Learned estimates of DFT results for known or invented materials (not calculations).

- TiN(001)/SnO2-ended BaSnO3(001) interface: ML-r2SCAN+rVV10 with HSE06 band edges electron barrier -0.70 eV
- rhombohedral PtRuSn8F24 (#160), (02-21)-oriented surface: ML-r2SCAN+rVV10 surface energy 0.33 J/m2
- Np3O8 (Cmmm), (221) surface: ML-r2SCAN meta-GGA adsorption energy of H2O by r2SCAN -0.89 eV
- orthorhombic ZnSiN2 (#33), zinc vacancy diffusion, ion charge: 2, path: the easiest: ML-HSE06 on a learned potential's paths migration barrier 0.84 eV
- a-Mg0.7Hf0.3O1.3 on Si: ML-r2SCAN with hybrid band edges (remark: a learned potential made the glass; this method failed a lab check) electron barrier 1.55 eV
- amorphous lanthanum-gallium (86 at.% La and 14 at.% Ga): ML-r2SCAN with HSE06's shift (remark: a learned potential made the glass; this method failed a lab check) estimated Tauc gap 2.17 eV
- rhombohedral KPa3O8 (#166), (0001)-oriented surface: ML-r2SCAN+rVV10 ionization energy 3.61 eV
- monoclinic TiPd2Pt (#11): ML-r2SCAN meta-GGA estimated band gap 0.00 eV
- amorphous germanium-arsenic-sulfur (13 at.% Ge, 27 at.% As and 60 at.% S): ML-HSE06 hybrid DFT (remark: a learned potential made the glass) estimated gap without tail states 2.86 eV
- amorphous niobium-copper (53 at.% Nb and 47 at.% Cu, density 2.558 g/cm³): ML-r2SCAN+rVV10 (remark: a learned potential made the glass) Young's modulus 143 GPa
- orthorhombic CsAuSb (#51): ML-G0W0 with spin-orbit coupling estimated band gap 1.34 eV
- orthorhombic CsGe3TaO9 (#44), Ge_Ta + Ta_Ge antisite pair, charge: 0: ML-r2SCAN meta-GGA energy to exchange two nearby atoms 1.26 eV